Neural-network predictions for possibly hypothetical materials (not calculations)

When amorphous Ta77Zr23 oxide is calculated with ML-r²SCAN with HSE06's shift (remark: a learned potential made the glass; this method failed a lab check), the estimated Tauc bandgap Eg is 4.70 eV.
We ran ML-r²SCAN with HSE06's shift on amorphous Sb oxide (remark: a learned potential made the glass; this method failed a lab check) and found that its estimated Tauc bandgap Eg is 2.97 eV.
When amorphous Zr62Nb28La10 oxide is calculated with ML-r²SCAN with HSE06's shift (remark: a learned potential made the glass; this method failed a lab check), the estimated Tauc bandgap Eg is 4.48 eV.
We ran ML-r²SCAN with HSE06's shift on amorphous germanium-antimony-tellurium-sulfur (21 at.% Ge, 10 at.% Sb, 17 at.% Te and 52 at.% S) (remark: a learned potential made the glass; this method failed a lab check) and found that its estimated Tauc bandgap Eg is 1.50 eV.
We ran ML-r²SCAN with HSE06's shift on amorphous Ir59Al41 oxynitride with 49% N (remark: a learned potential made the glass; this method failed a lab check) and found that its estimated Tauc bandgap Eg is 3.07 eV.
We ran ML-r²SCAN with HSE06's shift on a-Hf26Mg6.9La3.3O63.8 (remark: a learned potential made the glass; this method failed a lab check) and found that its estimated Tauc bandgap Eg is 5.57 eV.
We ran ML-r²SCAN with HSE06's shift on amorphous zinc-germanium-selenium-sulfur (19 at.% Zn, 18 at.% Ge, 56 at.% Se and 7 at.% S) (remark: a learned potential made the glass; this method failed a lab check) and found that its estimated Tauc bandgap Eg is 1.74 eV.
We ran ML-r²SCAN with HSE06's shift on a-Si22.9B8.2P3.1O65.8 (remark: a learned potential made the glass; this method failed a lab check) and found that its estimated Tauc bandgap Eg is 8.08 eV.
When a-Si21.4Zn9.4Al6.8O62.4 is calculated with ML-r²SCAN with HSE06's shift (remark: a learned potential made the glass; this method failed a lab check), the estimated Tauc bandgap Eg is 4.87 eV.
When a-W19.1La7.4B2O71.5 is calculated with ML-r²SCAN with HSE06's shift (remark: a learned potential made the glass; this method failed a lab check), the estimated Tauc bandgap Eg is 4.35 eV.
We ran ML-r²SCAN with HSE06's shift on amorphous gallium-silver-silicon-sulfur (7 at.% Ga, 7 at.% Ag, 15 at.% Si and 71 at.% S) (remark: a learned potential made the glass; this method failed a lab check) and found that its estimated Tauc bandgap Eg is 2.09 eV.
When a-Si16.2B16.6Ge3.2O63.9 is calculated with ML-r²SCAN with HSE06's shift (remark: a learned potential made the glass; this method failed a lab check), the estimated Tauc bandgap Eg is 6.84 eV.